Rough figures, taken from calculations and perturbed at random

With approximate hybrid DFT (HSE06), we obtain for an aluminum vacancy defect (v_Al) in θ-Al₂O₃ (remark: the host may rearrange around v_Al(+1)) an E(1+/0) - E_VBM of 1.24 eV.
Calculations on C on Si's site next to F on O's site in alpha-quartz SiO2 in P3221 with approximate hybrid DFT (HSE06) yield an acceptor ionization energy (0/1-) of 6.35 eV.
With approximate hybrid DFT (HSE06), we obtain for Al on Hf's site next to Mg on Hf's site in monoclinic HfO2 in P21/c (remark: the host may rearrange around Al_Hf–Mg_Hf(-1)) an E(1-/3-) - E_VBM of 2.46 eV.
Calculations on Be on Ga's site next to Ti on Ga's site in β-Ga2O3 in C2/m with approximate hybrid DFT (HSE06) yield an E(1+/0) - E_VBM of 0.68 eV.
With approximate hybrid DFT (HSE06), we obtain for chlorine on the selenium site complexed with a tungsten vacancy defect (Cl_Se–v_W) in 2H-WSe₂ (remark: Cl_Se–v_W(-3) may not be converged; at or just beyond a band edge in HSE06) an E(2-/3-) - E_VBM of 1.15 eV.
With approximate hybrid DFT (HSE06), we obtain for Sc on Ga's site next to interstitial H in wurtzite GaN in P63mc an E(1+/1-) - E_VBM of 3.11 eV.
Calculations on silicon on the scandium site complexed with a scandium vacancy defect (Si_Sc–v_Sc) in cubic Sc₂O₃ in Ia3̄, cubic with approximate hybrid DFT (HSE06) (remark: the host may rearrange around Si_Sc–v_Sc(+2); the host may rearrange around Si_Sc–v_Sc(+1)) yield an E(2+/1+) - E_VBM of 0.97 eV.
Calculations on phosphorus on the silicon site complexed with a silicon vacancy defect (P_Si–v_Si) in zircon (ZrSiO₄) with approximate hybrid DFT (HSE06) (remark: the host may rearrange around P_Si–v_Si(+3); P_Si–v_Si(+3) has rearranged away from the named sites; the host may rearrange around P_Si–v_Si(+2); P_Si–v_Si can rearrange into a lower defect; a lower state of P_Si–v_Si(+2) may be missing; a lower state of P_Si–v_Si(+3) may be missing) yield an E(3+/2+) - E_VBM of 0.76 eV.
With approximate hybrid DFT (HSE06), we obtain for chlorine on the sulfur site complexed with nitrogen on the sulfur site (Cl_S–N_S) in 2H-WS₂ (remark: at or just beyond a band edge in HSE06) an acceptor ionization energy (0/1-) of 1.63 eV.
Calculations on Be on Si's site next to interstitial O in 4H-SiC in P63mc with approximate hybrid DFT (HSE06) (remark: Be_Si–O_i can rearrange into a lower defect) yield an E(1-/2-) - E_VBM of 1.75 eV.
With approximate hybrid DFT (HSE06), we obtain for a substitutional platinum impurity complexed with carbon at an interstitial site (Pt_Si–Cᵢ) in diamond cubic Si (remark: Pt_Si–C_i can rearrange into a lower defect; at or just beyond a band edge in HSE06) an E(1-/2-) - E_VBM of 1.85 eV.
Calculations on niobium on the zirconium site complexed with yttrium on the zirconium site (Nb_Zr–Y_Zr) in monoclinic ZrO₂ in P2₁/c, monoclinic with approximate hybrid DFT (HSE06) yield an acceptor ionization energy (0/1-) of 3.64 eV.
With approximate hybrid DFT (HSE06), we obtain for a substitutional gallium impurity complexed with fluorine at an interstitial site (Ga_Ge–Fᵢ) in diamond-cubic Ge an E(0/2-) - E_VBM of 0.29 eV.
Calculations on La on Zr's site in HfZrO4 in Pc (an ordered alloy) with approximate hybrid DFT (HSE06) (remark: the host may rearrange around La_Zr(+1)) yield an E(1+/0) - E_VBM of 0.53 eV.
Calculations on an arsenic–gallium divacancy (v_As–v_Ga) in CuAu-I ordered InGaAs₂ (chemically ordered alloy) with approximate hybrid DFT (HSE06) (remark: at or just beyond a band edge in HSE06) yield an E(1+/0) - E_VBM of -0.06 eV.
Calculations on an oxygen vacancy defect (v_O) in cubic Y₂O₃ with approximate hybrid DFT (HSE06) yield an E(2+/1+) - E_VBM of 2.99 eV.
With approximate hybrid DFT (HSE06), we obtain for lithium on the zinc site complexed with magnesium on the zinc site (Li_Zn–Mg_Zn) in InGaZnO₄ in P2/m, monoclinic (chemically ordered alloy) an E(1+/0) - E_VBM of 0.18 eV.
Calculations on a substitutional nitrogen impurity complexed with a substitutional sulfur impurity (N_C–S_C) in C in Fd3̄m, cubic with approximate hybrid DFT (HSE06) (remark: N_C–S_C(-1) has rearranged away from the named sites) yield an E(1+/1-) - E_VBM of 4.45 eV.
Calculations on silicon on the aluminum site complexed with titanium on the aluminum site (Si_Al–Ti_Al) in wurtzite AlN with approximate hybrid DFT (HSE06) yield an E(1+/0) - E_VBM of 4.3 eV.
With approximate hybrid DFT (HSE06), we obtain for C on As's site next to interstitial H in cubic BAs in F-43m an acceptor ionization energy (0/1-) of 0.91 eV.
With approximate hybrid DFT (HSE06), we obtain for aluminum on the germanium site complexed with nitrogen on the oxygen site (Al_Ge–N_O) in alpha-quartz GeO₂ in P3₁21, trigonal an E(1-/2-) - E_VBM of 4.64 eV.
With approximate hybrid DFT (HSE06), we obtain for boron on the silicon site complexed with titanium on the silicon site (B_Si–Ti_Si) in β-Si₃N₄ an E(1-/2-) - E_VBM of 3.76 eV.
With approximate hybrid DFT (HSE06), we obtain for a vacancy of Be next to a vacancy of O in wurtzite BeO in P63mc an E(1-/2-) - E_VBM of 5.88 eV.
Calculations on Ta on Mo's site next to a vacancy of S in 2H-MoS2 in P63/mmc with approximate hybrid DFT (HSE06) (remark: at or just beyond a band edge in HSE06) yield an acceptor ionization energy (0/1-) of -0.75 eV.
With approximate hybrid DFT (HSE06), we obtain for lanthanum on the hafnium site complexed with a silicon-on-hafnium antisite defect (La_Hf–Si_Hf) in HfSiO₄ in I4₁/amd, tetragonal an acceptor ionization energy (0/1-) of 1.4 eV.
With approximate hybrid DFT (HSE06), we obtain for carbon on the lanthanum site (C_La) in hexagonal La₂O₃ in P3̄m1, trigonal (remark: C_La(-3) can rearrange into a lower defect; C_La can rearrange into a lower defect; the host may rearrange around C_La(-4); the host may rearrange around C_La(-3)) an E(3-/4-) - E_VBM of 4.42 eV.
With approximate hybrid DFT (HSE06), we obtain for boron on the magnesium site complexed with gallium on the magnesium site (B_Mg–Ga_Mg) in periclase (MgO) an E(2+/0) - E_VBM of 5.69 eV.